Surrogate-model predictions

Within ML-predicted HSE06 hybrid DFT, the Li_i-Li_i associate in monoclinic HfO2 (remark: shallow levels aren't counted) is found to have a (0/2+) CTL above the VBM of 4.99 eV.